{"compound": "Hf3Ga2Al", "space_group": "P4/mmm, #123", "method": "ML-DFT (r2SCAN)", "reflectivity for light of wavelength 633 nm [%]": 48.4}
{"compound": "(110)-oriented PtIr3 surface", "space_group": "Pm-3m, #221", "method": "ML-DFT (r2SCAN)", "scalar surface stress ½ Tr f (positive if tensile) [N/m]": 2.97}
{"compound": "Rb2Sn2Si2O7", "space_group": "R3m", "method": "ML-DFT (r2SCAN)", "band gap Eg neglecting spin-orbit coupling (r2SCAN) [eV]": 3.37}
{"compound": "Cs4KRbSb2", "space_group": "P-6m2", "method": "ML-r2SCAN+rVV10", "density-of-states mass md* for holes [m_0]": 4.8}
{"compound": "ScRbBrCl3", "space_group": "P1, #1", "method": "ML-r2SCAN+U+rVV10 shifted to the HSE06 gap", "589 nm refractive index": 1.78}
{"compound": "ZrRuNiSi2", "space_group": "I-4m2", "method": "ML-DFT (r2SCAN)", "Poisson ratio (ν)": 0.284}
{"compound": "SrMgZn", "space_group": "Pnma", "method": "ML-DFT (r2SCAN)", "ε″ (interband, 5 eV)": 2.37}
{"compound": "Ca2ZnWN4", "space_group": "Pmn2_1, #31", "method": "ML-DFT (r2SCAN)", "frequency of the highest polar LO mode [cm-1]": 918}